Estimated by a model fitted to DFT

According to ML-estimated HSE06, N on Ga's site next to Sn on Ga's site in wurtzite GaN (remark: shallow levels aren't counted) has a transition level above valence band (+1/0) of 2.27 eV.
At the ML-HSE06 level, the nearest-neighbour configuration of a vacancy left by a missing In atom and one Sb atom in place of a host Ga atom in crystalline InGaZnO4, with Ga and Zn ordered in rows shows a defect-pair binding energy for Sb_Ga(+2) + v_In(-3) → Sb_Ga–v_In(-1) of 1.94 eV.